A fitted model's guesses for real and hypothetical materials (not calculations)

crystal	symmetry	case	functional	energy cost of swapping two nearby atoms [eV]
V3Pd22In7	Fmmm, orthorhombic	vanadium–palladium anti-site defect pair, charge: 0	ML-DFT-r2SCAN	0.58
Ca2LaVO6	P1, triclinic	vanadium–lanthanum anti-site defect pair, charge: 0	ML-r²SCAN+U	2.12
Ge2Sb8Se7S7	P-3m1, trigonal	germanium–antimony anti-site defect pair, charge: 0	ML-r²SCAN+rVV10	0.03
YMgCu10	R3m, rhombohedral	magnesium–copper anti-site defect pair, charge: 0	ML-DFT-r2SCAN	0.45
SrAg2V4O12	P4/nbm, tetragonal	silver–strontium anti-site defect pair, charge: 0	ML-DFT-r2SCAN	1.08
Zr(SeO3)2	P21/c, monoclinic	oxygen–selenium anti-site defect pair, charge: 0	ML-DFT-r2SCAN	5.92
Ac3SeO3	I4132	O and Se on each other's sites, charge: 0	ML-DFT-r2SCAN	2.36
BaZnSi2As2P2	Cc	Zn and Si on each other's sites, charge: 0	ML-DFT-r2SCAN	0.86
Rb3Hf17CN19	I41md, tetragonal	rubidium–hafnium anti-site defect pair, charge: 0	ML-DFT-r2SCAN	5.23
Al5Ir	Cmmm, orthorhombic	iridium–aluminum anti-site defect pair, charge: 0	ML-DFT-r2SCAN	1.29
Mn5Sc2S8	I-4m2, tetragonal	scandium–manganese anti-site defect pair, charge: 0	ML-DFT-r2SCAN	0.31
Ga16S7	I-43m, cubic	gallium–sulfur anti-site defect pair, charge: 0	ML-DFT-r2SCAN	1.41
BaPbO3	Pm-3m, cubic	barium–lead anti-site defect pair, charge: 0	ML-DFT-r2SCAN	4.92
Bi3YO6	R-3, rhombohedral	bismuth–yttrium anti-site defect pair, charge: 0	ML-DFT-r2SCAN	0.51
MnSi	Pm-3m	Mn and Si on each other's sites, charge: 0	ML-DFT-r2SCAN	2.58
AlS	R3m, rhombohedral	aluminum–sulfur anti-site defect pair, charge: 0	ML-r²SCAN+rVV10	5.57